Estimates for ideal, clean interfaces

Task: estimate the ML-estimated r2SCAN+rVV10 result for AlAs(110) (F-43m)/CsCl(100) (Pm-3m).
Answer: interface separation energy 0.7 J/m^2

Task: estimate the ML-estimated r2SCAN+rVV10 result for CaZnF$_{4}$(112) (I4$_{1}$/a)/TlBiS$_{2}$(0001) (R-3m).
Answer: interface separation energy 0.3 J/m^2

Task: estimate the ML-estimated r2SCAN+rVV10 result for NiMnSb(111) (F-43m)/TaIr$_{3}$(111) (Pm-3m).
Answer: interface separation energy 4 J/m^2

Q: What does ML-estimated r2SCAN+rVV10 give for NbB(111) (Cmcm)/Sn(101) (I4$_{1}$/amd)?
A: The interface separation energy is 2.4 J/m^2.